Estimates, from a fitted model

Recall: the ML-estimated static dielectric constant of Cu2NbGaO6 is 13.5.
Recall: the ML-estimated lattice thermal conductivity of AsCuS2 is 3.95 W/(m K).
Recall: the ML-estimated E_g of RbTlGeSe3 is 1.7 eV.
Recall: the ML-estimated thermal conductivity of RbNi2S2 is 2.6 W/(m K).